Q: What does ML-DFT-r2SCAN give for BaCaAsF (P63mc)?
A: The estimated band gap is 1.85 eV.

Task: estimate the ML-DFT-r2SCAN result for Sc3Zr3RuS2 (P-62m).
Answer: estimated band gap 0.00 eV

Q: What does ML-DFT-r2SCAN give for a (100) slab of NaSn₂I₃Cl₂ (Cmcm, orthorhombic)?
A: The surface energy is 0.06 J/m².

Task: estimate the ML-r2SCAN+rVV10 result for amorphous silicon tantalum oxide (Si₀.₇₄Ta₀.₂₆O₂.₁₃) (remark: a learned potential made the glass).
Answer: formation energy -2.97 eV/atom

Q: What does ML-r2SCAN with HSE06's shift give for a-Ti₁₉.₉Al₁₆.₁W₂.₃O₄₃.₂N₁₈.₅ (remark: a learned potential made the glass; this method failed a lab check)?
A: The estimated Tauc gap is 3.35 eV.

Q: What does ML-DFT-HSE06 give for Hf2N2Po (Pbam)?
A: The estimated band gap is 0.87 eV.

Task: estimate the ML-r2SCAN+rVV10 result for C₁₀O₆Br₄Cl₂HgN₂ (P4̄b2, tetragonal).
Answer: mean electron mass 5.7 electron masses

Task: estimate the ML-r2SCAN+rVV10 result for amorphous Ca65Al35 oxynitride with 37% N (remark: a learned potential made the glass).
Answer: Young's modulus 93 GPa

Task: estimate the ML-r2SCAN+rVV10 with HSE06 band edges result for a W (110) coating on NaTaO₃ (010) (orthorhombic perovskite type).
Answer: electron barrier 0.11 eV

Task: estimate the ML-DFT-HSE06 result for Hf3SnO8 (C2).
Answer: electronic permittivity 4.14

Q: What does ML-DFT-r2SCAN give for Y₃Mg₂RhIr₂Zn (Amm2, orthorhombic)?
A: The energy of formation is -0.72 eV per atom.

Task: estimate the ML-DFT-HSE06 result for Ba₂Zn₂P₂O (C2/m, monoclinic).
Answer: electronic permittivity 7.36

Q: What does ML-DFT-r2SCAN give for Mn₄Co₅Sb₄ (I4/m, tetragonal)?
A: The resistivity at 300 K is 53 μΩ cm.

Q: What does ML-DFT-HSE06 give for HfZr₄SnO₁₂ (Fmmm, orthorhombic)?
A: The electronic permittivity is 4.27.

Q: What does ML-DFT-r2SCAN give for Sr2SnSe4 (P3)?
A: The electronic permittivity by r2SCAN is 5.83.

Task: estimate the ML-r2SCAN with HSE06's shift result for amorphous Ta21W79 (remark: a learned potential made the glass; this method failed a lab check).
Answer: estimated Tauc gap 3.02 eV

Task: estimate the ML-DD-RSH-CAM result for substitutional magnesium on the aluminum site in La₄Al₂O₉ (P2₁/c, monoclinic) (remark: further charges may be stable).
Answer: transition level above valence band (0/-1) 2.04 eV

Q: What does ML-DFT-HSE06 give for amorphous As20Al3Se77 (remark: a learned potential made the glass)?
A: The estimated gap without tail states is 2.13 eV.

Task: estimate the ML-r2SCAN on a learned potential's paths result for zinc vacancy diffusion in zinc germanium phosphide (I4̄2d, tetragonal) (ion charge: 2, path: the easiest).
Answer: migration barrier 1.55 eV

Task: estimate the ML-r2SCAN+rVV10 with HSE06 band edges result for the R3̄c Al₂O₃ (011̄2)/Pnma BaCO₃ (100) interface.
Answer: valence offset (film less substrate) 0.00 eV

Q: What does ML-r2SCAN+rVV10 with HSE06 band edges give for Pbca PdSe2(001) on Fm-3m CaO(100)?
A: The valence offset (film less substrate) is 0.66 eV.

Q: What does ML-DFT-r2SCAN give for the VH₂/Si (111) interface, with segregated S?
A: The interface energy is 0.64 J/m².

Task: estimate the ML-r2SCAN+rVV10 result for a Pt₃Sn (111) coating on HfO₂ (111) (baddeleyite structure) (remark: this method failed a lab check).
Answer: work of separation 1.00 J/m²

Q: What does ML-DFT-PBEsol give for Pt₂ZrSn (Fm3̄m, cubic)?
A: The shear modulus is 20.3 GPa.